Calculated results with some random noise added

[approximate HSE] bixbyite In2O3 (Ia-3), C on O's site next to Sn on In's site (remark: C_O–Sn_In(+7) has rearranged away from the named sites; C_O–Sn_In(+7) may not be converged; C_O–Sn_In(+5) may not be converged): (7+/5+) level's depth below the conduction band minimum = 2.02 eV
[approximate HSE] monoclinic HfO2, niobium–oxygen complex (Nb_Hf–O_i) (remark: the host may rearrange around Nb_Hf–O_i(-3)): (2-/3-) level's depth below the conduction band minimum = 0.67 eV
[approximate HSE] monoclinic ZrO2 (P21/c), C on O's site next to Hf on Zr's site: (3+/1+) level's depth below the conduction band minimum = 1.54 eV
[approximate HSE] corundum (Al2O3), silicon–zirconium complex (SiAl–ZrAl) (remark: some electrons of Si_Al–Zr_Al(-3) may be the host's own): (2-/3-) level's depth below the conduction band minimum = 0.32 eV